A fitted model's guesses for materials that may not exist (not first-principles results):

* Ni3Si (100) (Pm-3m)/BaHfN2 (001) (P4/nmm) junction: ML-r²SCAN+rVV10 (remark: this method failed a lab check) interfacial work of separation 1.6 J/m²
* TaB2 (10-12) (P6/mmm)/RbN3 (112) (I4/mcm) junction: ML-r²SCAN+rVV10 (remark: this method failed a lab check) interfacial work of separation 1.2 J/m²
* TaN (100) (Fm-3m)/Nb2AlC (0001) (P63/mmc) junction: ML-r²SCAN+rVV10 (remark: this method failed a lab check) interfacial work of separation 3.7 J/m²
* K (110) (Im-3m)/Ti2GaN (10-10) (P63/mmc) junction: ML-r²SCAN+rVV10 (remark: this method failed a lab check) interfacial work of separation 0.7 J/m²
* Ag3Sn (100) (Pmmn)/Te (10-10) (P3121) junction: ML-r²SCAN+rVV10 (remark: this method failed a lab check) interfacial work of separation 0.7 J/m²
* P42/mnm RuIn3(001) on P63/mmc MoTe2(0001): ML-r²SCAN+rVV10 (remark: this method failed a lab check) interfacial work of separation 0.6 J/m²
* AlGaN2 (100) (Pmc21) [wurtzite (11-20)]/Co2B (110) (I4/mcm) junction, lattice match 4: ML-r²SCAN+rVV10 (remark: this method failed a lab check) interfacial work of separation 3.0 J/m²
* AgAlS2 (101) (I-42d)/BaSnO3 (110) (Pm-3m) junction: ML-r²SCAN+rVV10 (remark: this method failed a lab check) interfacial work of separation 1.5 J/m²
* ZrW2 (110) (Fd-3m)/RbSmO2 (10-14) (R-3m) junction: ML-r²SCAN+rVV10 (remark: this method failed a lab check) interfacial work of separation 1.8 J/m²
* BaWO4 (001) (I41/a)/DyH2 (111) (Fm-3m) junction: ML-r²SCAN+rVV10 (remark: this method failed a lab check) interfacial work of separation 1.1 J/m²
* CaTiO3 (010) (Pnma)/CuGaSe2 (110) (I-42d) junction: ML-r²SCAN+rVV10 (remark: this method failed a lab check) interfacial work of separation 0.8 J/m²
* SrPd2 (110) (Fd-3m)/SrRuO3 (010) (Pnma) junction: ML-r²SCAN+rVV10 (remark: this method failed a lab check) interfacial work of separation 3.0 J/m²
* Fm-3m Mg2Sn(110) on P-4m2 HgCdTe2(100) [zincblende (110)]: ML-r²SCAN+rVV10 (remark: this method failed a lab check) interfacial work of separation 1.2 J/m²
* Au (111) (Fm-3m)/GaAs (100) (F-43m) junction, lattice match 2: ML-r²SCAN+rVV10 (remark: this method failed a lab check) interfacial work of separation 1.6 J/m²
* ZrSi2 (010) (Cmcm)/LaAsTe (100) (Pnma) junction: ML-r²SCAN+rVV10 (remark: this method failed a lab check) interfacial work of separation 1.4 J/m²
* TbMg (110) (Pm-3m)/Rb2CaH4 (001) (I4/mmm) junction: ML-r²SCAN+rVV10 (remark: this method failed a lab check) interfacial work of separation 0.5 J/m²
* TiO2 (101) (I41/amd)/Nd2O3 (01-11) (P-3m1) junction, lattice match 2: ML-r²SCAN+rVV10 (remark: this method failed a lab check) interfacial work of separation 1.5 J/m²
* MgBr2 (0001) (P-3m1)/CuAu (110) (P4/mmm) junction: ML-r²SCAN+rVV10 (remark: this method failed a lab check) interfacial work of separation 0.4 J/m²
* AlTi4N3 (0001) (P63/mmc)/GaSe (0001) (P63/mmc) junction: ML-r²SCAN+rVV10 (remark: this method failed a lab check) interfacial work of separation 1.8 J/m²
* Mg (0001) (P63/mmc)/MoP (10-10) (P-6m2) junction: ML-r²SCAN+rVV10 (remark: this method failed a lab check) interfacial work of separation 2.1 J/m²
* LaTe (100) (Fm-3m)/CsPbBr3 (010) (Pnma) junction: ML-r²SCAN+rVV10 (remark: this method failed a lab check) interfacial work of separation 0.8 J/m²
* Fm-3m Rh(110) on Pmn21 Ag3AsS4(110): ML-r²SCAN+rVV10 (remark: this method failed a lab check) interfacial work of separation 2.8 J/m²
* Cu (111) (Fm-3m)/SrTl (110) (Pm-3m) junction: ML-r²SCAN+rVV10 (remark: this method failed a lab check) interfacial work of separation 2.0 J/m²
* Fm-3m Li2Se(110) on R-3m RbDyS2(11-20): ML-r²SCAN+rVV10 (remark: this method failed a lab check) interfacial work of separation 0.7 J/m²
* Y2Si2O7 (010) (C2/m)/BN (0001) (P63/mmc) junction: ML-r²SCAN+rVV10 (remark: this method failed a lab check) interfacial work of separation 0.5 J/m²
* Fm-3m KBr(100) on R-3m Ba3P2O8(0001): ML-r²SCAN+rVV10 (remark: this method failed a lab check) interfacial work of separation 0.3 J/m²
* Ba2ZnBi2 (010) (Ibam)/NdAlO3 (01-12) (R-3c) junction: ML-r²SCAN+rVV10 (remark: this method failed a lab check) interfacial work of separation 1.1 J/m²
* Fm-3m Rb2TeCl6(111) on I4/mcm Ba3SiO5(110), fit 2: ML-r²SCAN+rVV10 (remark: this method failed a lab check) interfacial work of separation 0.7 J/m²
* Ti (10-11) (P63/mmc)/LiTaO3 (11-20) (R3c) junction: ML-r²SCAN+rVV10 (remark: this method failed a lab check) interfacial work of separation 3.1 J/m²
* Cu2ZnSiTe4 (001) (I-42m)/La2O2Te (103) (I4/mmm) junction: ML-r²SCAN+rVV10 (remark: this method failed a lab check) interfacial work of separation 0.7 J/m²
* C (110) (Fd-3m)/BaSnO3 (110) (Pm-3m) junction: ML-r²SCAN+rVV10 (remark: this method failed a lab check) interfacial work of separation 2.2 J/m²
* MgAu (110) (Pm-3m)/Sb2S3 (100) (Pnma) junction: ML-r²SCAN+rVV10 (remark: this method failed a lab check) interfacial work of separation 0.7 J/m²